Estimates for ideal, clean interfaces

{"compound": "Ti2AlC(0001)/CoGa3(111) interface", "method": "ML-predicted r2SCAN+rVV10", "work of separation [J/m²]": 3.9}